Predictions of a model fitted to DFT for materials that may not exist.

With ML-r2SCAN shifted to the HSE06 gap, we obtain for CuHfO3 (C2/c) an energy at which direct absorption first reaches 10 per micrometre of 3.61 eV.
Calculations on Zr<sub>2</sub>Cu<sub>2</sub>O<sub>5</sub> (Immm) with ML-r2SCAN shifted to the HSE06 gap yield an energy at which direct absorption first reaches 10 per micrometre of 3.62 eV.
With ML-r2SCAN+rVV10 shifted to the HSE06 gap, we obtain for Bi<sub>3</sub>La<sub>3</sub>Na<sub>6</sub>P<sub>4</sub>S<sub>18</sub> (C2/c) an energy at which direct absorption first reaches 10 per micrometre of 3.28 eV.
Calculations on RbAt<sub>2</sub> (I4/mmm) with ML-r2SCAN+rVV10 shifted to the HSE06 gap yield an energy at which direct absorption first reaches 10 per micrometre of 1.94 eV.
With ML-r2SCAN+U shifted to the HSE06 gap, we obtain for Na2Tl3FeO4 (P21/m) an energy at which direct absorption first reaches 10 per micrometre of 2.76 eV.
With ML-r2SCAN shifted to the HSE06 gap with spin–orbit coupling, we obtain for KTlB2Br8 (R-3) an energy at which direct absorption first reaches 10 per micrometre of 5.20 eV.
With ML-r2SCAN+rVV10 shifted to the HSE06 gap, we obtain for CaNCl (R-3m) an energy at which direct absorption first reaches 10 per micrometre of 4.21 eV.
Calculations on BiAgKRb (P-1) with ML-r2SCAN+rVV10 shifted to the HSE06 gap yield an energy at which direct absorption first reaches 10 per micrometre of 2.05 eV.
With ML-r2SCAN shifted to the HSE06 gap, we obtain for Au<sub>2</sub>SnLi<sub>4</sub>Se<sub>8</sub> (P3) an energy at which direct absorption first reaches 10 per micrometre of 2.17 eV.
With ML-r2SCAN shifted to the HSE06 gap, we obtain for KPu2TlCu2O10 (Pm) an energy at which direct absorption first reaches 10 per micrometre of 2.42 eV.
Calculations on Ta2SiO7 (P2) with ML-r2SCAN+U shifted to the HSE06 gap yield an energy at which direct absorption first reaches 10 per micrometre of 5.56 eV.
With ML-r2SCAN shifted to the HSE06 gap, we obtain for Ga<sub>2</sub>SrAs<sub>2</sub>O<sub>7</sub> (R32) an energy at which direct absorption first reaches 10 per micrometre of 5.53 eV.
Calculations on Ca<sub>11</sub>C<sub>2</sub>N<sub>10</sub> (P4<sub>2</sub>/mnm) with ML-r2SCAN shifted to the HSE06 gap yield an energy at which direct absorption first reaches 10 per micrometre of 3.04 eV.
Calculations on BiAl(PO4)2 (C2/m) with ML-r2SCAN shifted to the HSE06 gap yield an energy at which direct absorption first reaches 10 per micrometre of 5.80 eV.
Calculations on GaIn<sub>2</sub>Cu<sub>3</sub>S<sub>6</sub> (C2) with ML-r2SCAN shifted to the HSE06 gap yield an energy at which direct absorption first reaches 10 per micrometre of 2.68 eV.
With ML-r2SCAN shifted to the HSE06 gap, we obtain for selenium oxydifluoride (P2<sub>1</sub>) an energy at which direct absorption first reaches 10 per micrometre of 6.31 eV.